All results below come from a machine-learned surrogate that estimates what the named method would give; none is a calculation or measurement. Some random noise has been added.

If you need the relaxed work of separation (impurity left on the energetically preferred surface) for a film of copper(111) on lithium metasilicate (100) with B at a dose of 6.7e14 cm^-2 at the interface (remark: not checked against measurements), surrogate DFT-r2SCAN gives 0.68 J m-2.
If surrogate DFT-r2SCAN is used for a film of ruthenium(0001) on yttrium orthovanadate (100) with B at 4.5 atoms per nm² at the interface (remark: not checked against measurements), the resulting relaxed separation work is 0.7 J m-2.
For a system consisting of barium(110) bonded to lanthanum hexaboride (111) with C at a dose of 1.2e15 cm^-2 in between (remark: not checked against measurements), the surrogate DFT-r2SCAN relaxed separation work (lower of the values for leaving the impurity on the film or on the substrate) is 0.8 J m-2.
If you need the work of separation (relaxed separated slabs minus the joined interface, per unit area, with the impurity on its preferred side) for a layer of copper(111) on a substrate of palladium silicide (10-11) with N at an areal density of 5.9 nm^-2 sandwiched between them (remark: this method has passed no lab check, and failed one on pairs that react), surrogate r²SCAN+rVV10 gives 2.7 J m-2.
